Estimates, from a fitted model

For each compound: ML-estimated mean atomic volume [Å³ per atom]; ML-estimated formation enthalpy [eV atom⁻¹]; ML-estimated linear expansion coefficient [ppm/°C]
KO6OsPr2 14.5 -2.62 10.7
Sr2Ni0.95Mg0.05WO6 12.2 -2.64 10.7
Ag2Cd2O12W3 (P21/c, monoclinic) 13.4 -1.72 11.6
Al2BaS5Zn 23 -1.59 11.7
SrH7C3Se3N3O3 14.0 -0.66 23.2
FSeSm 19.3 -3.14 12.2
Ba2H8O8Si 10.6 -1.92 21.7
YHg0.9H0.1 24 -0.60 14.8
As4Ba3Bi2O16 15.4 -2.02 11.8
K2CrCoF7 13.9 -2.90 17.7
Ho3Ir2Si2 19.4 -1.04 9.8
PbSb 31 -0.10 19.3
BaGaO5Sb 14.3 -2.35 9.0
AgAlS4Ti 19.7 -1.15 12.7
As3F4Mn3O10Rb 14.0 -2.02 12.4
Rb2S6Ta2 26 -1.28 23.3
S3V 17.8 -0.83 13.8
Mn3O5 10.3 -1.97 8.6
GdNb3O14Se4 14.6 -2.04 10.6
F5FeH4O2Sr 10.9 -2.26 16.0
CuMg2O6W 10.4 -2.33 9.5
NaMn2Co3S6 (C2/c) 17.9 -0.77 13.4
Cs10Co3Cl16 34 -1.94 31.9
Al3AsFeO9Si 12.7 -2.74 4.4